Sn$_{4}$TaTi (I4/mcm) by ML-r²SCAN -> interband ε2 (5 eV) 12.5